| Crystal | Symmetry | Method | Result |
|---|---|---|---|
| Ni5Ba4K2TeO18 | P-3m1 | ML-r2SCAN+U | hole mass 7.3 m₀ |
| TcHBrCl6 | P1 | ML-r2SCAN+rVV10 | hole mass 12.7 m₀ |
| Zn12Mn3Ho4Te3Se18 | C222 | ML-r2SCAN+rVV10, without spin-orbit coupling, averaged at 300 K, over all directions | mean hole effective mass mh* 1.21 m₀ |
| PdDy2GeO6 | Pmm2 | ML-r2SCAN | hole mass 3.8 m₀ |
| CdGeSe3 | C222 | ML-r2SCAN+rVV10 | hole mass 0.81 m₀ |
| VMgLiO4 | Pnma | ML-r2SCAN | hole mass 3.4 m₀ |
| Au2BeSiTe4 | I-4 | ML-r2SCAN+rVV10 | hole mass 0.37 m₀ |
| K8Br5Cl3 | R-3m | ML-r2SCAN+rVV10 | hole mass 3.5 m₀ |
| ZnLa2O4 | Aea2 | ML-r2SCAN | hole mass 1.63 m₀ |
| layered perovskite Ta2SrLi2O7 | I4/mmm | ML-r2SCAN | hole mass 2.75 m₀ |
| RuSnFeZn4O9 | Pmma | ML-r2SCAN+U | hole mass 6.7 m₀ |
| La3O5F | Amm2 | ML-r2SCAN+U | hole mass 2.60 m₀ |
| K2GeTe3 | P-1 | ML-r2SCAN+rVV10 | hole mass 1.42 m₀ |
| GaZn2LiSe4 | I-4 | ML-r2SCAN+rVV10 | hole mass 0.73 m₀ |
| CoGeWO6 | Pca21 | ML-r2SCAN+U | hole mass 8.8 m₀ |
| Zr3CsO9 | C2/m | ML-r2SCAN+U | hole mass 4.5 m₀ |